## Cu2O(SiO3)2 in Pba2
ML-r²SCAN+rVV10 results
CBM effective mass: 3.0 m_0

## Pb3IO7 in C2/m
ML-r2SCAN results
estimated band gap: 1.29 eV

## triclinic Ti7Cd4C2Se10O4 in P-1
ML-r2SCAN results
mean κ_lat at 300 K with no phonon–isotope scattering (r2SCAN phonon BTE): 2.02 W m-1 K-1

## BiSc3Te2 in Immm
ML-optB86b-vdW results
formation energy per atom: -1.06 eV atom⁻¹

## CdF2(111)/InGaP2(100) [zincblende (110)]
ML-r²SCAN+rVV10 with HSE06 band edges results
VBO (CdF2 relative to InGaP2): -4.35 eV

## NbS2–1L WSe2 interface
ML-r²SCAN+rVV10 with HSE06 band edges results
remark: this method failed a lab check
ΦBn: 1.92 eV

## orthorhombic GaSeF in Pnnm
ML-r²SCAN+rVV10 results
formation energy per atom: -1.61 eV atom⁻¹

## orthorhombic K2GeOS2 in Cmc21
ML-G0W0 with spin-orbit coupling results
estimated band gap: 4.99 eV